Estimates for ideal, clean interfaces

According to ML-predicted r2SCAN+rVV10, Hf(0001) on SrTiO3(100) (remark: this method failed a lab check: work of separation) has a work of separation (WoS) of 2.97 J/m².
According to ML-predicted r2SCAN+rVV10, Nb4O5(100) on Pd20Te7(01-12) has a work of separation (WoS) of 2.96 J/m².
At the ML-predicted r2SCAN+rVV10 level, CaGeN2(110) on Pr2O2S(0001) shows a work of separation (WoS) of 1.39 J/m².
At the ML-predicted r2SCAN+rVV10 level, R-3m Y2C(0001) on P-3m1 PtSe2(0001) shows a work of separation (WoS) of 2.8 J/m².
At the ML-predicted r2SCAN+rVV10 level, Fd-3m LaRu2(111) on Fd-3m LaPt2(111) shows a work of separation (WoS) of 3.44 J/m².
According to ML-predicted r2SCAN+rVV10, R-3m Bi(0001) on P-3m1 Ba5Ta4O15(0001) (remark: this method failed a lab check: work of separation) has a work of separation (WoS) of 0.31 J/m².
According to ML-predicted r2SCAN+rVV10, In(101) on C(0001) (graphite structure) (remark: this method failed its lab check) has an interfacial cleavage energy of 0.25 J/m².
At the ML-predicted r2SCAN+rVV10 level, Hf(0001) on Nb5Te4(110) shows a work of separation (WoS) of 2.29 J/m².
According to ML-predicted r2SCAN+rVV10, ScSi(001) on NbAs(001) has a work of separation (WoS) of 3.24 J/m².
At the ML-predicted r2SCAN+rVV10 level, Dy(0001) on KBr(110) (remark: this method failed a lab check: work of separation) shows a work of separation (WoS) of 0.5 J/m².
At the ML-predicted r2SCAN+rVV10 level, PdTe2(0001) on CaMg2N2(0001) (remark: this method failed a lab check: work of separation) shows a work of separation (WoS) of 0.78 J/m².
According to ML-predicted r2SCAN+rVV10, LaCuOS(001) on NaCl(100) has a work of separation (WoS) of 0.78 J/m².
At the ML-predicted r2SCAN+rVV10 level, TiIr3(100) on ZrGe2(010) shows a work of separation (WoS) of 5.63 J/m².
According to ML-predicted r2SCAN+rVV10, P4132 Ta3Al2C(100) on Fm-3m Th(100) has a work of separation (WoS) of 3.55 J/m².
According to ML-predicted r2SCAN+rVV10, Ti3AlC(100) on RbYS2(0001) (remark: this method failed a lab check: work of separation) has a work of separation (WoS) of 0.26 J/m².
At the ML-predicted r2SCAN+rVV10 level, a Pb(111) coating on WO2(100) (tugarinovite structure) (remark: this method has passed no lab check, and failed one on pairs that react) shows an interfacial cleavage energy of 0.8 J/m².